Machine-learning estimates for known or invented materials (not first-principles results)

According to ML-r2SCAN+rVV10, cubic YZn(110) on orthorhombic Y3TaO7(110) has a shortest film–substrate distance of 2.19 Å.
According to ML-r2SCAN meta-GGA, Rh3YB2 (space group P6/mmm, no. 191) has a maximum phonon gap of 69 cm-1.